Estimated by a model fitted to DFT

Calculations on a hexagonal SrAg₅(0001)/tetragonal TiAl(110) junction with ML-r2SCAN+rVV10 yield a work of separation (WoS) of 2.48 J/m².